Note: every value here is a machine-learned estimate of the named method's result; none was calculated or measured. Some random noise has been added.

Based on ML-r2SCAN, the interfacial work of separation for a layer of In(101) on a substrate of β-gallia-type Al2O3(100) with O at an areal density of 11.5 nm^-2 sandwiched between them (remark: not checked against measurements) is estimated at about 0.8 J/m2.
In ML-r2SCAN+rVV10, the relaxed interfacial work of separation associated with the NiAl(110)-on-ζ-Fe2N-type Mo2C(111) interface carrying an amount of Zr equivalent to 0.33 ML (remark: this method has passed no lab check, and failed one on pairs that react) is 3.12 J/m².
The predicted total neutral-cluster binding energy for a vacancy with one Te and one Bi on neighbouring lattice sites in Si, using ML-HSE06, is about 4.9 eV.
For the binding energy (energy released when two neutral defects form a neutral pair) for the nearest-neighbour configuration of interstitial H and P substituting for Zn in ZnSe, the ML-HSE06 value is 3.0 eV.
For the incremental binding energy (separate cluster and interstitial minus the combined complex, all neutral) for Au at an interstitial site added to a vacancy decorated with three C on adjacent substitutional sites in Ge (Fd-3m), the ML-HSE06 value is 4.6 eV.
If ML-HSE06 is used for an added Cl atom on top of the layer and W substituting for Te in adjacent positions in the monolayer MoTe2 lattice, the resulting pair binding energy (energy of the isolated neutral defects minus that of the neutral pair) is about 3.41 eV.
For reference, the ML-r2SCAN work of separation (relaxed, with the impurity staying on whichever surface gives the lower energy) for Re(0001) on monoclinic tungsten trioxide-type WO3(010) with 9.9 atoms of H per square nanometre trapped beneath the film (remark: not checked against measurements) is about 0.44 J/m2.
As for the Ag_i defect at the boundary between SiGe(001) and a film of Pd2Ge (remark: an idealized interface), the interfacial dopant segregation energy with ML-r2SCAN comes out at about -2.1 eV.
Based on ML-r2SCAN, the relaxed separation work for Ir(001)/zircon-type ZrSiO4(100) with F at a dose of 4.2e14 cm^-2 between film and substrate (remark: not checked against measurements) is estimated at about 0.9 J/m².
The binding energy that ML-HSE06 assigns to Ge (Fd-3m) containing substitutional Hf on the Ge site and an interstitial Cl atom as nearest neighbours (remark: all defects neutral) is about 1.42 eV.
